Approximate values from a learned model (not simulated directly)

When Zn7CoAg5 (Pmm2, orthorhombic) is calculated with ML-r²SCAN, the visible light transmission (VLT) through a 10 nm film is 21.9 %. When AgHgF (P-1, triclinic) is calculated with ML-r²SCAN, the visible light transmission (VLT) through a 10 nm film is 44.8 %. We ran ML-r²SCAN on Mg9Sc11Ag4Pd2 (Pmn21, orthorhombic) and found that its visible light transmission (VLT) through a 10 nm film is 32.7 %. We ran ML-r²SCAN on Sr2Ni4Sn3Si (P-4m2, tetragonal) and found that its visible light transmission (VLT) through a 10 nm film is 43.7 %.